Formula, Functional, Remark, Gravimetric density [g/cm^3]
Al0.43Hf0.37La0.2Ox glass, ML-r²SCAN+rVV10, a learned potential made the glass, 6.44